| Formula | Space group | Method | Vibrational free energy (200 K) [meV/atom] |
|---|---|---|---|
| AlSnS3 | P-31m | ML-r2SCAN+rVV10 | 24.3 |
| AgAlTe₂ (silver aluminum telluride) | No. 115 | ML-r2SCAN+rVV10 | -10.3 |